* SrMgCoP₂O₈ (space group P1̄, #2), at 300 K: ML-r²SCAN+U lattice contribution to thermal conductivity in the isotopically pure limit 2.3 W/m-K
* CdBa₂B₂As₄ (space group C2/m, #12), at 300 K: ML-r²SCAN+rVV10 lattice contribution to thermal conductivity in the isotopically pure limit 1.4 W/m-K
* CdBSbS (space group R3m): ML-r²SCAN+rVV10 lattice contribution to the thermal conductivity at 300 K (directional average, single isotope per element, r2SCAN + BTE) 17 W/m-K
* AgCu2SbS4 (space group Pmn21), temperature: 300: ML-r2SCAN lattice contribution to the thermal conductivity at 300 K (directional average, single isotope per element, r2SCAN + BTE) 1.6 W/m-K